Estimates, from a fitted model

Columns: ML-estimated bulk modulus B [GPa]; ML-estimated thermal conductivity [W/(m K)]; ML-estimated linear thermal expansion coefficient [ppm/K]; ML-estimated volume per atom [Å³]
cubic Ta0.5Cr0.5C0.994 (No. 225) 303, 19.6, 8.2, 9.86
NaAl0.69Fe0.31Si2O6 107, 4.27, 8.1, 11.43
Cu2InTiTl2Tm2 83, 17.7, 15.2, 20.1
Ti2AlC0.7N0.3 150, 29.7, 8.2, 13.58
Os2Zn 262, 32.6, 8.0, 14.22
Cu2Sn2Yb 74, 30.9, 16.6, 20.5
Nd6SnS5 75, 15.6, 12.2, 24.7
AsCoH3Zr 98, 3.93, 12.7, 10.02
Al0.95Co0.0144Mn0.0306Mg0.005CO3 122, 7.9, 7.9, 9.92
Co4SiC4 224, 10.1, 9.0, 9.19
tetragonal CsFe0.8Rh1.2As2 (No. 139) 47.0, 5.5, 16.7, 23.1
YAl1.7Co0.3 85, 10.9, 12.7, 19.76
Mo2O 271, 17.6, 8.0, 12.32
CPbY3 86, 16.0, 9.5, 23.2
AlOP2 73, 9.3, 10.0, 15.37
gold monofluoride 28.6, 2.04, 15.7, 17.42
Rh0.6Ir0.4Te2 99, 9.7, 10.9, 22.8
Cd2O6Ru 98, 3.05, 12.2, 12.88
LuMn2N2 143, 10.8, 11.7, 11.97
Al9ErFe2 111, 9.4, 13.4, 15.81
Al2HfS5 64, 2.13, 11.5, 19.86
OSe2Y2 82, 2.49, 11.8, 21.3
BTe 37.9, 37.9, 11.3, 21.2
Fe3Ti 162, 22.2, 11.5, 12.39